MoZnTeO6 (space group P2_12_12, no. 18); ML-r2SCAN and r2SCAN+rVV10; static dielectric constant κ: 16.4
B3H24C3NO2 (space group P1, no. 1); ML-r²SCAN; static dielectric constant κ: 4.01
Li24As2PS12O6 (space group P-1, no. 2); ML-r2SCAN and HSE06; static dielectric constant κ: 10.2
AgCaF6 (space group P2_1, no. 4); ML-r2SCAN and HSE06; static dielectric constant κ: 8.2
Mn6Sc6SiAs2S21 (space group R3m, no. 160); ML-HSEsol; static dielectric constant κ: 14.2
Cr3PuNa3Sb3O16 (space group P-4, no. 81); ML-r2SCAN+U and HSE06; static dielectric constant κ: 12.9
Sc3YbCs4Te4Se4 (space group P1, no. 1); ML-r2SCAN and r2SCAN+rVV10; static dielectric constant κ: 13.4
AgYSrSe3 (space group Cmcm, no. 63); ML-r2SCAN and r2SCAN+rVV10; static dielectric constant κ: 16.0